Estimated by a model fitted to DFT

ML-predicted HSE06 gives a complex of beryllium at an aluminum site and an extra, interstitial copper atom in alpha-Al2O3 (remark: shallow levels aren't counted) a transition level above valence band (0/-2) of 7.64 eV.
estimated HSE06 gives the nearest-neighbour configuration of the F_O substitutional defect and Al at a site normally held by Hf in HfSiO4 [I41/amd] a binding energy (positive if they attract) (Al_Hf(0) + F_O(+1) → Al_Hf–F_O(+1)) of 0.47 eV.
ML-predicted HSE06 predicts that W on Hf's site next to interstitial Ni in polar orthorhombic HfO2 has a complex binding energy for total charge +1 of 0.69 eV.
surrogate r2SCAN predicts that Zr(Si) diffusing via V(Si) [-2] in 4H-SiC has a migration energy of 3.54 eV.
surrogate HSE06 gives the Ge_Si-Pd_Si complex in diamond cubic Si [Fd-3m] a binding energy of the +1 complex of 0.07 eV.
ML-r2SCAN gives Zr migration by the interstitial mechanism in La2O3 [P-3m1] (hexagonal, charge +2) a migration barrier of 1.53 eV.
estimated HSE06 gives Ba on W's site next to La on W's site in 2H-WS2 [P63/mmc] a complex binding energy, Ba_W(-2) + La_W(-1) → Ba_W–La_W(-3) of -0.04 eV.
ML-estimated HSE06 predicts that Y on Si's site next to interstitial O in α-quartz SiO2 has a defect-pair binding energy for Y_Si(0) + O_i(0) → Y_Si–O_i(0) of 1.9 eV.
ML-estimated HSE06 predicts that a Li interstitial beside a C interstitial in baddeleyite (ZrO2) has an energy gain upon C_i(+4) + Li_i(+1) → C_i–Li_i(+5) of -0.3 eV.
surrogate HSE06 predicts that a complex of a Zr_Sc substitution and an extra, interstitial H atom in cubic Sc2O3 [Ia-3] has a binding energy (attraction positive) for Zr_Sc(+1) + H_i(+1) → Zr_Sc–H_i(+2) of -0.23 eV.
ML-HSE06 predicts that Pd atom at an interstitial site with charge 0 in GaP [F-43m] (zinc-blende) has a migration enthalpy of 0.46 eV.
estimated HSE06 predicts that As replacing a Ga atom next to substitutional C on the O sublattice in β-Ga2O3 has a binding energy (positive if they attract) (As_Ga(0) + C_O(0) → As_Ga–C_O(0)) of 1.74 eV.
ML-predicted r2SCAN gives Mn migration by the interstitial mechanism in LiTaO3 [R3c] (rhombohedral, charge 0) a migration energy of 0.88 eV.
ML-estimated HSE06 predicts that Sn at a site normally held by Ti immediately neighbouring substitutional Lu on the Ti site in rutile TiO2 [P42/mnm] has a E_B (neutral) of -0.06 eV.
ML-HSE06 gives the Li_Zn–V_Zn complex [-3] in zinc-blende ZnS a migration enthalpy of 1.17 eV.
ML-estimated HSE06 gives the Sn_Ga-Co_i pair in GaSb-I a binding energy with the Fermi level at the conduction band's bottom of -0.09 eV.